Crystal  Space group  Case  Functional  Remark  Result
amorphous Al39B27Si21La13 oxide  -  -  ML-r2SCAN+rVV10  a learned potential made the glass  ρ 3.19 g/cm³
Nb$_2$GaC(0001) with a trigonal La$_2$O$_3$(0001) overlayer  -  -  ML-r2SCAN+rVV10  this method failed a lab check  work of separation W$_{sep}$ 2.28 J/m^2
ScOsCo  Imma  -  ML-DFT-r2SCAN  -  Drude plasma energy ħΩ_p 3.87 eV
GaSb/Al0.75Ga0.25Sb on InAs(001)  -  -  ML-HSE06 + SOC  this method failed a lab check  valence band lineup (first layer measured from the second layer) 0.33 eV
LaOF(001) with a Pb(100) overlayer  -  -  ML-r2SCAN+rVV10  this method failed a lab check  work of separation W$_{sep}$ 0.46 J/m^2
SrScZrN$_3$  I4mm  -  ML-DFT-r2SCAN  -  effective mass of a hole (m*$_h$) 0.63 mₑ
NiHf on amorphous SiO2  -  -  ML-DFT-r2SCAN  a learned potential made the glass; this method failed a lab check  metal gate effective work function 3.79 eV
BeTe(110) on top of Si(110), fit 4  -  -  ML-r2SCAN+rVV10 with HSE06 band edges  -  valence band lineup (film measured from the substrate) -0.45 eV
Ba$_4$Y$_2$Al$_{10}$Ga$_7$Tc$_3$  C2  (310) surface plane  ML-RPBE  -  energy of adsorption of OH (GGA-RPBE) -1.51 eV
In$_{0.9}$Sr$_{0.1}$O$_{0.23}$N$_{0.81}$ glass  -  -  ML-r2SCAN+rVV10  a learned potential made the glass  Young's modulus 87 GPa
a-SiO$_2$/a-HfO$_2$ interface with Ba–Tc oxide interlayer (cation ratio 75:25)  -  -  ML-DFT-r2SCAN  a learned potential made the glass; this method failed a lab check; the HfO2 is largely crystalline  threshold voltage shift -1.055 V
Pmmn Ag3Sn(100) on Fm-3m YN(100)  -  -  ML-r2SCAN+rVV10 with HSE06 band edges  this method failed a lab check  Schottky barrier height for electrons -0.06 eV